Estimates for ideal, clean interfaces

Cmcm CaAg(111) on Fd-3m Pd13Te3(111) was studied in estimated r2SCAN+rVV10, where its work per unit area to separate the interface into two free surfaces equals 2.9 J m-2.
Within estimated r2SCAN+rVV10, cubic LaPd<sub>3</sub>(100)/TiSi<sub>2</sub>(001) [Cmcm] is found to have a work per unit area to separate the interface into two free surfaces of 3.7 J m-2.
Within estimated r2SCAN+rVV10, Im-3m Fe(110) on Cmcm ZrSi2(021) is found to have a work per unit area to separate the interface into two free surfaces of 3.7 J m-2.
L12 NbRh<sub>3</sub>(110)/cubic Yb(100) was studied in estimated r2SCAN+rVV10, where its work per unit area to separate the interface into two free surfaces equals 3.5 J m-2.
Within estimated r2SCAN+rVV10, bcc W(110)/monoclinic NbSe<sub>3</sub>(001) is found to have a work per unit area to separate the interface into two free surfaces of 2.6 J m-2.
tetragonal CuAu(110)/hexagonal Cd(0001) was studied in estimated r2SCAN+rVV10, where its work per unit area to separate the interface into two free surfaces equals 2 J m-2.
Within estimated r2SCAN+rVV10, Cd(0001) on NbB(010) (CrB structure) (remark: this method has passed no lab check, and failed one on pairs that react) is found to have a reversible work per unit area to separate the interface into two free surfaces of 2.6 J m-2.
Within estimated r2SCAN+rVV10, orthorhombic Ti<sub>9</sub>Se<sub>2</sub>(100)/orthorhombic NiGe(101) is found to have a work per unit area to separate the interface into two free surfaces of 4.3 J m-2.
I4/mmm MoSi2(101) on Fm-3m HfN(100) was studied in estimated r2SCAN+rVV10, where its work per unit area to separate the interface into two free surfaces equals 2.5 J m-2.
Within estimated r2SCAN+rVV10, hexagonal PtSn(10-10)/cubic ScPt(110) is found to have a work per unit area to separate the interface into two free surfaces of 2.3 J m-2.
Within estimated r2SCAN+rVV10, Pnma Cr3C(001) on Pnma NiSi(011) is found to have a work per unit area to separate the interface into two free surfaces of 5 J m-2.
Within estimated r2SCAN+rVV10, L21 Co<sub>2</sub>FeAl(100)/cubic CoGa(111) is found to have a work per unit area to separate the interface into two free surfaces of 3.9 J m-2.
Within estimated r2SCAN+rVV10, P42/mnm MgF2(110) on P21 Te2O5(001) is found to have a work per unit area to separate the interface into two free surfaces of 0.8 J m-2.
Within estimated r2SCAN+rVV10, monoclinic TiO(20-1)/orthorhombic IrSi(101) is found to have a work per unit area to separate the interface into two free surfaces of 2.7 J m-2.
Within estimated r2SCAN+rVV10, CrB-type NiB(010)/hexagonal Ti(10-10) is found to have a work per unit area to separate the interface into two free surfaces of 4.2 J m-2.
Within estimated r2SCAN+rVV10, C15 NdMg<sub>2</sub>(100)/cubic AuZn(100) is found to have a work per unit area to separate the interface into two free surfaces of 2.7 J m-2.